# Output of a DFT surrogate for possibly hypothetical materials (not calculations)

[ML-HSE06] GeS2 [I4_1/acd, tetragonal], Al-for-Ge substitution (remark: further charges may be stable): acceptor level (1−/0) above Ev = 0.67 eV
[ML-r²SCAN with HSE06 band edges] BaCu2GeS4 [P3_121, trigonal], Sr-for-Ba substitution (remark: further charges may be stable): acceptor level (1−/0) above Ev = 2.44 eV
[ML-r²SCAN with HSE06 band edges] MoTe2 [Pnnm, orthorhombic], vacancy on the Mo sublattice (remark: further charges may be stable): acceptor level (1−/0) above Ev = 0.49 eV
[ML-r²SCAN with HSE06 band edges] MoO7TeZn2 [P2_1, monoclinic], Sb-for-Te substitution (remark: further charges may be stable): acceptor level (1−/0) above Ev = 2.05 eV
[ML-r²SCAN with HSE06 band edges] high-temperature monoclinic BiO4P, Mg-for-Bi substitution (remark: further charges may be stable): acceptor level (1−/0) above Ev = 1.12 eV
[ML-r²SCAN+rVV10 with HSE06 band edges] CdInLuO2S2 [P-1, triclinic], N-for-O substitution (remark: further charges may be stable): acceptor level (1−/0) above Ev = 0.74 eV
[ML-r²SCAN with HSE06 band edges] K2TeO3 [P-3], I on Te's site (remark: further charges may be stable): acceptor level (1−/0) above Ev = 3.15 eV
[ML-HSE06] BaCu2Se2 [Pnma], Co on Cu's site (remark: further charges may be stable): acceptor level (1−/0) above Ev = 1.71 eV
[ML-HSE06] MgN2Sn [I-42d, tetragonal], In-for-Sn substitution (remark: further charges may be stable): acceptor level (1−/0) above Ev = 0.57 eV
[ML-r²SCAN with HSE06 band edges] ordered PbZr0.5Ti0.5O3 [P4mm, tetragonal], Sn-for-Ti substitution (remark: further charges may be stable): acceptor level (1−/0) above Ev = 3.31 eV
[ML-r²SCAN with HSE06 band edges] Mn7Cd7Si7Ag7B6Se29 [P2221], N on Se's site (remark: further charges may be stable): acceptor level (1−/0) above Ev = 0.18 eV
[ML-HSE06] SrBeF4 [Cmcm], Li on F's site (remark: further charges may be stable): acceptor level (1−/0) above Ev = 8.43 eV
[ML-HSE06] CaMgO2 [Cm, monoclinic], N-for-O substitution (remark: further charges may be stable): acceptor level (1−/0) above Ev = 2.52 eV
[ML-r²SCAN with HSE06 band edges] MgO6PdPt2 [Cmmm, orthorhombic], Sn-for-O substitution (remark: further charges may be stable): acceptor level (1−/0) above Ev = 1.19 eV
[ML-r²SCAN+rVV10 with HSE06 band edges] Pt2S6Sn [C2/m, monoclinic], As-for-S substitution (remark: further charges may be stable): acceptor level (1−/0) above Ev = 0.76 eV
[ML-r²SCAN with HSE06 band edges] MgNb2O4 [Pbcm, orthorhombic], vacancy on the O sublattice (remark: further charges may be stable): acceptor level (1−/0) above Ev = 1.48 eV
[ML-HSE06] SrCuTeF [P4/nmm], Cu vacancy (remark: further charges may be stable): acceptor level (1−/0) above Ev = 0.06 eV
[ML-HSE06] Al2InSb3 [Cc, monoclinic], Cr-for-In substitution (remark: further charges may be stable): acceptor level (1−/0) above Ev = 0.48 eV
[ML-r²SCAN with HSE06 band edges] GaPt2SbZr2 [I-42d, tetragonal], O-for-Sb substitution (remark: further charges may be stable): acceptor level (1−/0) above Ev = 0.56 eV
[ML-HSE06] Ag2Cr3NbS8 [P2/m, monoclinic], vacancy on the Ag sublattice (remark: further charges may be stable): acceptor level (1−/0) above Ev = 0.02 eV
[ML-r²SCAN+rVV10 with HSE06 band edges] H2KNO3Se [P2_1/c, monoclinic], vacancy on the O sublattice (remark: further charges may be stable): acceptor level (1−/0) above Ev = 4.54 eV
[ML-r²SCAN with HSE06 band edges] BPO4 [I-4], Be on B's site (remark: further charges may be stable): acceptor level (1−/0) above Ev = 2.46 eV
[ML-r²SCAN+rVV10 with HSE06 band edges] InO4Sb [I-4, tetragonal], antisite O on the Sb sublattice (remark: further charges may be stable): acceptor level (1−/0) above Ev = 2.59 eV
[ML-HSE06] monoclinic O4WZn, Co-for-W substitution (remark: further charges may be stable): acceptor level (1−/0) above Ev = 1.10 eV
[ML-DD-RSH-CAM] As4Ga3Y [Pm, monoclinic], vacancy on the As sublattice (remark: further charges may be stable): acceptor level (1−/0) above Ev = 0.51 eV
[ML-r²SCAN with HSE06 band edges] O2RbY [R-3m, rhombohedral], interstitial O (remark: further charges may be stable): acceptor level (1−/0) above Ev = 3.11 eV
[ML-r²SCAN with HSE06 band edges] orthorhombic AlO3Y, F-for-O substitution (remark: further charges may be stable): acceptor level (1−/0) above Ev = 6.87 eV
[ML-HSE06] MgCdTe2 [P-3m1], Te vacancy (remark: further charges may be stable): acceptor level (1−/0) above Ev = 1.04 eV
[ML-HSE06] AlP3Sr3 [Cmce, orthorhombic], vanadium-for-Al substitution (remark: further charges may be stable): acceptor level (1−/0) above Ev = 1.60 eV
[ML-DD-RSH-CAM] Ca4Ta2O9 [P21/c], Zn on Ca's site (remark: further charges may be stable): acceptor level (1−/0) above Ev = 6.22 eV
[ML-DD-RSH-CAM] AgInSTe [I2_12_12_1, orthorhombic], vacancy on the Te sublattice (remark: further charges may be stable): acceptor level (1−/0) above Ev = 1.23 eV
[ML-DD-RSH-CAM] RuS4Se [Amm2, orthorhombic], Cu interstitial (remark: further charges may be stable): acceptor level (1−/0) above Ev = 1.46 eV